Estimates for ideal, clean interfaces

{"formula": "Fm-3m Rb2SnCl6(110) on R-3c AlF3(11-20)", "xc": "surrogate r²SCAN+rVV10", "interface separation energy [J/m2]": 0.6}
{"formula": "LaNi₂(110) on Cu₂O(110)", "xc": "surrogate r²SCAN+rVV10", "remark": "this method failed a lab check: work of separation", "interface separation energy [J/m2]": 3.26}
{"formula": "RbNdO₂(0001) on hexagonal ZnS(101̄0)", "xc": "surrogate r²SCAN+rVV10", "interface separation energy [J/m2]": 0.45}
{"formula": "hexagonal La(0001) on HfSi₂(001)", "xc": "surrogate r²SCAN+rVV10", "interface separation energy [J/m2]": 2.73}
{"formula": "Pnma MoGe2(001) on R-3m Sr2NBr(10-14)", "xc": "surrogate r²SCAN+rVV10", "remark": "this method failed a lab check: work of separation", "interface separation energy [J/m2]": 1.12}
{"formula": "HgPo(110) on NaCl(110)", "xc": "surrogate r²SCAN+rVV10", "remark": "this method failed a lab check: work of separation", "interface separation energy [J/m2]": 0.24}
{"formula": "P63/mmc Ti(0001) on P63/mcm Nb5N6(0001)", "xc": "surrogate r²SCAN+rVV10", "interface separation energy [J/m2]": 5.8}
{"formula": "Cu₃Al(021) on Co₂MnGa(100)", "xc": "surrogate r²SCAN+rVV10", "interface separation energy [J/m2]": 3.67}
{"formula": "Pm-3m LaB6(111) on R3m InSe(0001)", "xc": "surrogate r²SCAN+rVV10", "remark": "this method failed a lab check: work of separation", "interface separation energy [J/m2]": 0.37}
{"formula": "Cmcm Hf3AlN(001) on P-3m1 Nd2O3(0001)", "xc": "surrogate r²SCAN+rVV10", "remark": "this method failed a lab check: work of separation", "interface separation energy [J/m2]": 1.88}
{"formula": "AuZn(110) on hexagonal BN(0001)", "xc": "surrogate r²SCAN+rVV10", "remark": "this method failed a lab check: work of separation", "interface separation energy [J/m2]": 0.45}
{"formula": "TiB₂(0001) on Pd₃S(001)", "xc": "surrogate r²SCAN+rVV10", "interface separation energy [J/m2]": 4.76}